Properties predicted by machine learning (not simulated directly)

ML-DFT (r2SCAN) gives La₄PtGa₂ intermetallic (space group P2₁/m, #11) a predicted band gap of 0.00 eV.